Machine-learning estimates, not calculations

4H-carborundum, N–Cr complex (N_{i}–Cr_{i}) by surrogate hybrid DFT (HSE06) (remark: shallow levels aren't counted) => trap depth E_c − E_t (2+/+) 2.62 eV
monoclinic hafnium dioxide, C–Sn complex (C_{i}–Sn_{Hf}) by ML-estimated hybrid DFT (HSE06) (remark: shallow levels aren't counted) => trap depth E_c − E_t (0/2-) 2.11 eV